# ML estimates for possibly hypothetical materials

[ML-r2SCAN+rVV10 shifted to the HSE06 gap] Cs2CaTiS4 (Fddd): α_dir(589 nm) = 0.0 per μm
[ML-r2SCAN+rVV10 shifted to the HSE06 gap] monoclinic ordered CsK0.5Na0.5LaCl5 (P2_1, no. 4): α_dir(589 nm) = 0.0 per μm
[ML-r2SCAN shifted to the HSE06 gap] trigonal Fr2GeH12N6 (P-3, no. 147): α_dir(589 nm) = 0.0 per μm
[ML-r2SCAN+rVV10 shifted to the HSE06 gap] monoclinic C10H18Al2Ru2O12 (C2, no. 5): α_dir(589 nm) = 0.0 per μm
[ML-r2SCAN+rVV10 shifted to the HSE06 gap] triclinic C7H8BrAgNO (P-1, no. 2): α_dir(589 nm) = 0.0 per μm
[ML-r2SCAN shifted to the HSE06 gap] K2TiF6 (Fm-3m): α_dir(589 nm) = 0.0 per μm
[ML-r2SCAN+U shifted to the HSE06 gap] tetragonal CrMg30O32V (P4/mmm, no. 123): α_dir(589 nm) = 0.0 per μm
[ML-r2SCAN+U shifted to the HSE06 gap] monoclinic AlGe2MoO8 (P2/c, no. 13): α_dir(589 nm) = 0.1 per μm
[ML-r2SCAN+rVV10 shifted to the HSE06 gap] trigonal OS16Se7Te4W8 (P3, no. 143): α_dir(589 nm) = 4.5 per μm
[ML-r2SCAN+U shifted to the HSE06 gap] monoclinic FeO8RbTe2 (C2/m, no. 12): α_dir(589 nm) = 0.0 per μm
[ML-r2SCAN+U shifted to the HSE06 gap] Co2HfSnO6 (R3): α_dir(589 nm) = 0.0 per μm
[ML-r2SCAN shifted to the HSE06 gap] orthorhombic AuH4Na3 (Pmn2_1, no. 31): α_dir(589 nm) = 0.0 per μm
[ML-r2SCAN shifted to the HSE06 gap] K2NbSi6Te15 (P-1): α_dir(589 nm) = 7.5 per μm
[ML-r2SCAN shifted to the HSE06 gap with spin–orbit coupling] trigonal BiGaO8V2 (P-3m1, no. 164): α_dir(589 nm) = 0.0 per μm
[ML-r2SCAN+rVV10 shifted to the HSE06 gap] Ba4Sr2Sb2AsP (P21/c): α_dir(589 nm) = 14.1 per μm
[ML-r2SCAN+rVV10 shifted to the HSE06 gap] monoclinic PoC2O4N4H6 (P2_1/c, no. 14): α_dir(589 nm) = 0.0 per μm
[ML-r2SCAN+U shifted to the HSE06 gap] orthorhombic CFeLiNiO5 (Imma, no. 74): α_dir(589 nm) = 0.0 per μm
[ML-r2SCAN+rVV10 shifted to the HSE06 gap] triclinic C12H24CdF6N4Si2 (P-1, no. 2): α_dir(589 nm) = 0.0 per μm
[ML-r2SCAN shifted to the HSE06 gap] orthorhombic AuBiCaTe3 (Pnma, no. 62): α_dir(589 nm) = 36.8 per μm
[ML-r2SCAN+rVV10 shifted to the HSE06 gap] monoclinic AgPaSe3 (P2_1/m, no. 11): α_dir(589 nm) = 21.0 per μm
[ML-r2SCAN shifted to the HSE06 gap] popovite (As2Cu5O10): α_dir(589 nm) = 0.0 per μm
[ML-r2SCAN+rVV10 shifted to the HSE06 gap] monoclinic C17H13RbN3O6 (C2, no. 5): α_dir(589 nm) = 0.0 per μm
[ML-r2SCAN+rVV10 shifted to the HSE06 gap] monoclinic sodium zinc orthosilicate (Pc, no. 7): α_dir(589 nm) = 0.0 per μm
[ML-r2SCAN+rVV10 shifted to the HSE06 gap] K4Sn(P2S6)2 (C2/c): α_dir(589 nm) = 0.0 per μm